Machine-learning estimates, not calculations

Task: estimate the ML-predicted HSE06 result for the Ba_C-F_i pair in 4H-SiC.
Answer: energy released by the reaction Ba_C(+1) + F_i(+1) → Ba_C–F_i(+2) 2.04 eV

Q: What does surrogate HSE06 give for one Sn atom in place of a host Hf atom and the N-on-O substitution on neighbouring sites in monoclinic HfO2 (remark: shallow levels aren't counted)?
A: The transition level below conduction band (+4/+3) is 4.61 eV.